Q: What does ML-HSE06 give for RbNaHfF₆ in P3̄1c?
A: The clamped-ion dielectric permittivity ε(∞) is 1.86.

Q: What does ML-r2SCAN give for RhSbS₄ in I4₁md?
A: The clamped-ion dielectric permittivity ε(∞) is 11.1.

Q: What does ML-r2SCAN give for Fr3Y5CrS10 in I4cm?
A: The ion-clamped dielectric constant (r²SCAN) is 5.19.

Task: estimate the ML-r²SCANh result for Li7LaTi7Nb8Zn7O46 in R3.
Answer: clamped-ion dielectric permittivity ε(∞) 4.86

Task: estimate the ML-HSE06, on the structure from r²SCAN result for Ge₆Sn₇O₂₆ in P2₁.
Answer: optical dielectric constant ε∞ calculated with HSE06 3.68

Q: What does ML-HSE06, on the structure from r²SCAN+rVV10 give for Ge₄MnSe₅ in I4̄?
A: The clamped-ion dielectric permittivity ε(∞) is 10.0.

Task: estimate the ML-r2SCAN result for Ca₂AlZn₂CdF₁₃ in P1̄.
Answer: clamped-ion dielectric permittivity ε(∞) 2.20

Task: estimate the ML-r2SCAN result for Dy₂Mo₃O₁₂ in P4̄2₁m.
Answer: clamped-ion dielectric permittivity ε(∞) 3.32

Task: estimate the ML-r2SCAN result for Rb2NiI3F13 in P4/nmm.
Answer: clamped-ion dielectric permittivity ε(∞) 2.43

Task: estimate the ML-r²SCAN+rVV10 and HSE06 result for NaCuUTe₃ in Cmcm.
Answer: clamped-ion dielectric permittivity ε(∞) 8.1

Q: What does ML-HSE06 give for Li₂Ni₂Se₂O₁₁ in Cmce?
A: The clamped-ion dielectric permittivity ε(∞) is 3.95.

Task: estimate the ML-r2SCAN result for La₃LuBeS₇ in P6₃.
Answer: ion-clamped dielectric constant (r²SCAN) 6.26

Task: estimate the ML-r2SCAN result for Ba₆Y₂W₃O₁₈ in R3̄m.
Answer: clamped-ion dielectric permittivity ε(∞) 4.35

Task: estimate the ML-r2SCAN result for HfTi3O8 in P2.
Answer: ion-clamped dielectric constant (r²SCAN) 6.04

Q: What does ML-HSE06 give for LaTi₃O₆ in P6₃/mcm?
A: The clamped-ion dielectric permittivity ε(∞) is 5.18.

Q: What does ML-r²SCAN and r²SCAN+rVV10 give for Ra₂TeS in R3̄m?
A: The clamped-ion dielectric permittivity ε(∞) is 4.83.

Task: estimate the ML-HSE06 result for Ba₂HfSnN₄ in P4mm.
Answer: clamped-ion dielectric permittivity ε(∞) 6.04

Q: What does ML-r²SCAN and r²SCAN+rVV10 give for HfCd8Te12Cl12O28 in C2/m?
A: The clamped-ion dielectric permittivity ε(∞) is 4.28.

Task: estimate the ML-r2SCAN result for TlLaTe₂ in R3̄m.
Answer: ion-clamped dielectric constant (r²SCAN) 8.5

Q: What does ML-HSE06 give for CuInMo₃O₈ in P6₃mc?
A: The clamped-ion dielectric permittivity ε(∞) is 6.59.

Task: estimate the ML-HSE06 result for LuAl₃O₆ in C2/m.
Answer: clamped-ion dielectric permittivity ε(∞) 3.04

Task: estimate the ML-r2SCAN result for potassium neodymium tungstate (KNdW₂O₈) in C2/m.
Answer: ion-clamped dielectric constant (r²SCAN) 3.90

Task: estimate the ML-HSE06, on the structure from r²SCAN result for VB₄Mo₃IO₁₈ in P2/m.
Answer: clamped-ion dielectric permittivity ε(∞) 3.75

Q: What does ML-r2SCAN give for barium zincate (BaZnO₂) in R3̄m?
A: The ion-clamped dielectric constant (r²SCAN) is 3.29.

Task: estimate the ML-r2SCAN result for Hf₇Zr₃N₄O₁₄ in I4̄2d.
Answer: ion-clamped dielectric constant (r²SCAN) 5.66

Task: estimate the ML-r2SCAN result for SrCuGaP₂ in Imma.
Answer: clamped-ion dielectric permittivity ε(∞) 11.7

Q: What does ML-r2SCAN give for Th₂Ga₃Co₆Cu₃Se₁₂S₆ in Cm?
A: The clamped-ion dielectric permittivity ε(∞) is 12.9.

Task: estimate the ML-r2SCAN result for BaY₂Ga₂O₇ in C2.
Answer: clamped-ion dielectric permittivity ε(∞) 3.70

Task: estimate the ML-r²SCAN+U and HSE06 result for CaLaAlCrO₆ in Pc.
Answer: clamped-ion dielectric permittivity ε(∞) 4.88

Task: estimate the ML-HSE06 result for TaTiO₄ in I4₁/amd.
Answer: clamped-ion dielectric permittivity ε(∞) 5.24

Q: What does ML-HSE06 give for Re₂BrN₂Cl₇ in C2?
A: The clamped-ion dielectric permittivity ε(∞) is 3.77.

Q: What does ML-r2SCAN give for MgCd₂Te₃ in Imm2?
A: The clamped-ion dielectric permittivity ε(∞) is 6.44.